Surrogate-model predictions for possibly hypothetical materials (not calculations)

Compound, Symmetry, Functional, Remark, Result
CaCdAsBr, Pmma, ML-r²SCAN and r²SCAN+rVV10, -, static dielectric constant 12.1
GaAs0.6875Sb0.3125/In0.375Al0.625P on Zn0.25Cd0.75Se(001), -, ML-HSE06+SOC, this method failed a lab check, conduction band offset of In0.375Al0.625P with respect to GaAs0.6875Sb0.3125 0.27 eV
zinc telluride (001) contacted by AgZn, -, ML-r²SCAN, -, specific interfacial energy 0.71 J m-2
La6Ge2VS14, No. 143, "ML-r²SCAN, quasi-harmonic to first order", -, mean linear thermal expansion coefficient at 300 K from r2SCAN 11.1 ppm/K
GeBiAuSe3, No. 11, ML-r²SCAN+rVV10, -, me* 0.29 m_e
Lu5BTi4O17, Pnnm, ML-r²SCAN, -, bulk modulus K 170 GPa
Ga2AsSb (001) contacted by ZrZn, -, ML-r²SCAN with HSE06 band edges, this method failed a lab check, barrier height ΦBn 0.05 eV
"interface of Cd0.75Hg0.25Se with GaSb0.5As0.5, (110) orientation, at the in-plane lattice constant of In0.125Ga0.875As", -, ML-HSE06+SOC, this method failed a lab check, conduction band offset of GaAs0.5Sb0.5 with respect to Hg0.25Cd0.75Se 0.90 eV